Machine-learning estimates, not calculations

ML-estimated r2SCAN+rVV10 run on Ia-3 Dy2O3(110) on P42/nmc ZrO2(001) finished: ideal work of separation (W_sep) = 1.65 J/m^2